Crystal & Symmetry & Method & E_coh [eV/atom] \\
\hline
C₄H₉FNO₃P & P2₁2₁2₁, orthorhombic & ML-r2SCAN+rVV10 & 4.45 \\
Zr₃Fe₂Ge₃ & Cmcm, orthorhombic & ML-r²SCAN & 5.40 \\